At the ML-r2SCAN level, Al2La2O10Sr3 in I4/mmm, no. 139 shows an estimated band gap of 0.00 eV.